WTi2CoO8 (Cmmm) by ML-r2SCAN meta-GGA -> estimated dE_g^dir/d ln V 3.2 eV
NiPtTeO6 (P-1) by ML-r2SCAN meta-GGA -> second-order elastic constant C66 100 GPa